Figure 3. Structure of YbBi2Br0.9O4Cl0.1, whose ML-estimated energy gap is 2.43 eV.